A neutral vacant O site in Ga2HgO4 (C2/m) (O-rich regime) was studied in ML-r²SCAN, where its formation energy equals 2.82 eV.
A neutral vacant Rh site in Rh3Y (Pm-3m) (Rh-rich regime) was studied in ML-r²SCAN, where its formation energy equals 1.30 eV.